Estimates, from a fitted model

Columns: ML-estimated band gap [eV]; ML-estimated formation enthalpy [eV/atom]; ML-estimated tensile modulus [GPa]; ML-estimated Debye characteristic temperature [kelvin]; ML-estimated coefficient of thermal conductivity [W/m·K]
calcium zirconium selenide Ca6ZrSe8 (Fm-3m): 2.3 -2.1 73 276 1.77
TbIO: 4.5 -3.0 58 204 2.86
EuAg2SiSe4: 2.0 -0.9 41.2 172 0.58
Eu3TaO7 (Cmcm): 3.3 -3.4 187 384 1.82
K2La2Mn3O10: 1.6 -2.6 191 501 2.98
CsTb9(Hg2Se9)2: 1.5 -1.6 54 175 0.88
Sn0.16Ge0.84S: 1.5 -0.37 46.7 254 0.92
zirconium hafnium bromide Zr0.94Hf0.06Br3: 0.9 -1.6 24.3 149 1.11